| Formula | Symmetry | System | Functional | Remark | Result |
|---|---|---|---|---|---|
| cubic Pd | Fm-3m | dilute Zr impurity | ML-r²SCAN | - | heat of solution with respect to the pure elemental solute -3.67 eV |
| monoclinic InCaF₅ | C2/c | La dopant on a Ca site (La_Ca), at the chemical potential limit most favorable to the defect | ML-r²SCAN with HSE06 band edges | further charges may be stable | defect formation enthalpy with the Fermi energy at midgap -1.11 eV |
| trigonal ordered Ga₀.₅Al₀.₅F₃ | P312 | - | ML-r²SCAN | - | ε_elec from r2SCAN 2.08 |
| LiMgCr4S8 | I-4m2 | - | ML-r²SCAN | - | unscreened plasma frequency 1.14 eV |
| orthorhombic ZnSO₄ | Pnma | interstitial O (Oᵢ) | ML-HSE | further charges may be stable | donor level (+/0) above Ev 1.24 eV |
| K2TiCl4F | P4/mmm | - | ML-r²SCAN | - | K0 23.4 GPa |
| monoclinic Ta₂Y₂Ge₂C | C2/m | - | ML-r²SCAN | - | unscreened plasma frequency 2.92 eV |
| rhombohedral Hf₄Sc₃NdO₁₄ | R-3m | - | ML-r²SCAN | - | enthalpy of formation -3.72 eV per atom |
| interface between C₄₉-TiSi₂ and β-Ga₂O₃(001) | - | - | ML-r²SCAN with HSE06 band edges | this method failed a lab check | n-type SBH 0.02 eV |
| monoclinic CdMnTb₂La₄S₁₁ | P2₁ | - | ML-r²SCAN and HSE06 | - | high-frequency relative permittivity 6.36 |
| Pt2Ga3 on GaAs(001) | - | - | ML-r²SCAN | - | interface energy per unit area 0.90 J/m^2 |
| glassy Hf₁₅.₅Zr₁₂.₄Y₆.₅O₆₅.₆ | - | - | ML-r²SCAN+rVV10 | a learned potential made the glass | density (d) 7.27 g/cc |
| tetragonal SrSbTe₂F | P4/nmm | - | ML-r²SCAN+rVV10 | - | enthalpy of formation -1.72 eV per atom |
| Nb3Zr2Si3 | P63/mcm | (0001) surface | ML-r²SCAN | - | E_vac − EF 3.37 eV |
| orthorhombic CuC₂N₃ | Cmcm | Bi dopant on a Cu site (Bi_Cu) | ML-HSE | further charges may be stable | donor level (+/0) above Ev 1.78 eV |
| Be5Te3S2 | I-4m2 | neutral Be vacancy, Be-rich | ML-r²SCAN | - | defect formation enthalpy ΔHf 2.65 eV |
| orthorhombic Ga₂Sr₂S₅ | Pbca | - | ML-r²SCAN | - | lattice contribution to the thermal conductivity at 300 K (directional average, single isotope per element, r2SCAN + BTE) 1.43 W/mK |
| tetragonal Sn₂CdCaP₄ | I-4 | neutral P vacancy (V_P), P-rich limit | ML-r²SCAN | - | defect formation enthalpy ΔHf 1.47 eV |
| Cs3PbZn2F9 | P-3m1 | - | ML-r²SCAN | without LO-TO splitting | maximum zone-center phonon frequency (no LO-TO splitting) 432 cm^-1 |
| C13H14FIN2 | P-1 | - | ML-HSE | - | estimated band gap Eg 3.83 eV |
| rhombohedral BiSrRbS₃ | R3 | - | ML-r²SCAN+rVV10 | without LO-TO splitting | maximum zone-center phonon frequency (no LO-TO splitting) 273 cm^-1 |
| Mo2N on AlGaN2(0001) | - | - | ML-r²SCAN | - | interface energy per unit area 1.25 J/m^2 |
| interface between LaSe and SiGe(110) | - | - | ML-r²SCAN with HSE06 band edges | this method failed a lab check | n-type SBH 0.91 eV |
| glassy (B₀.₇₁Ga₀.₂₃In₀.₀₆)₂O₃ | - | - | ML-r²SCAN+rVV10 | a learned potential made the glass | E_form -2.34 eV per atom |
| amorphous SiO2/HfO2 with an oxide layer of 75% Sc and 25% Li | - | - | ML-r²SCAN | a learned potential made the glass; this method failed a lab check; the HfO2 is largely crystalline | ΔVt -0.406 V |
| monoclinic CuFe₂Sc₈ | C2/m | - | ML-r²SCAN | - | estimated band gap Eg 0.00 eV |
| monoclinic Sr₂GeTe₂Se₂ (10-1) | P2₁/m | from the bulk band edges | ML-HSE | - | ionization potential (IP) 4.39 eV |
| tetragonal CdBeSi₂P₄ | I-4 | - | ML-r²SCANh | - | static relative permittivity 10.6 |
| In₀.₃₁₂₅Ga₀.₆₈₇₅As–Al₀.₆₈₇₅Ga₀.₃₁₂₅As heterointerface, coherently strained to (001)-oriented GaAs | - | - | ML-HSE06+SOC | this method failed a lab check | electron barrier from In₀.₃₁₂₅Ga₀.₆₈₇₅As into Al₀.₆₈₇₅Ga₀.₃₁₂₅As 0.57 eV |
| InAs–In₀.₈₇₅Al₀.₁₂₅P heterointerface, coherently strained to (001)-oriented GaAs | - | - | ML-HSE06+SOC | this method failed a lab check | electron barrier from InAs into In₀.₈₇₅Al₀.₁₂₅P 0.66 eV |
| orthorhombic RbTeSe (100) | Pbcn | - | ML-BEEF-vdW, on RPBE's structures | - | energy of adsorption Ead of hydrogen at the BEEF-vdW level 0.60 eV |
| interface between Sn and AlP(110) | - | - | ML-r²SCAN | - | interface energy per unit area 0.77 J/m^2 |